Note: every value here is a machine-learned estimate of the named method's result; none was calculated or measured. Some random noise has been added.

In this work, the segregation energy per atom (most stable interface position minus a position inside the semiconductor) for an interstitial Hf atom at the boundary between Si(111) and a film of W (bcc) (remark: an idealized interface) at the estimated r²SCAN level is -2.1 eV.
The short answer is that the estimated HSE binding energy (positive if they attract) (between neutral defects) for a C–As defect pair (C_{Sb}–As_{Sb}) in gallium(III) antimonide is about 0.0 eV.
With the estimated HSE functional, the neutral-state binding energy for substitutional Na on the W site and an added Ru atom on top of the layer in adjacent positions in the single-layer WSe<sub>2</sub> lattice works out to 2.5 eV.
Based on estimated r2SCAN+rVV10, the relaxed separation work (lower of the values for leaving the impurity on the film or on the substrate) for Ag(111)/TaN-terminated Ta<sub>2</sub>N(-12-11) with C at 6.9 atoms per nm² between film and substrate (remark: this method has passed no lab check, and failed one on pairs that react) is estimated at 1.3 J/m².
Turning to the HfRh<sub>3</sub> (relaxed from COD 1537856)/Si(110) interface with the Ga_Si substitutional defect (remark: an idealized interface), the estimated r²SCAN bulk-to-interface transfer energy (dopant energy at the best interface site minus that in the semiconductor) amounts to about -1.7 eV.
With the estimated HSE functional, the incremental interstitial binding energy for a single N4V defect in elemental silicon with the O interstitial attached (remark: all defects neutral) works out to -1.2 eV.
Note on the As_Ge substitutional defect at the boundary between Ge(111) and a film of Bi (arsenic type) (remark: an idealized interface): solute segregation energy (energy with the dopant at its preferred interface site less that with it in the semiconductor) with estimated r²SCAN is about -0.89 eV.
